Properties predicted by machine learning (not calculations).

We ran ML-DD-r²SCANH with spin-orbit coupling on CuGe2F6 (space group Pmn21) and found that its E$_g$^dir − E$_g$ (DD-r2SCANH) is 0.03 eV. When InLiS$_2$ (space group I$\bar{4}$2d) is calculated with ML-DD-r²SCANH with spin-orbit coupling, the E$_g$^dir − E$_g$ (DD-r2SCANH) is 0.00 eV. When LaTiF7 (space group P21) is calculated with ML-DD-r²SCANH with spin-orbit coupling, the E$_g$^dir − E$_g$ (DD-r2SCANH) is 0.01 eV. When Mg$_7$LaGeN$_7$ (space group P2$_1$/c) is calculated with ML-DD-r²SCANH with spin-orbit coupling, the E$_g$^dir − E$_g$ (DD-r2SCANH) is 0.01 eV.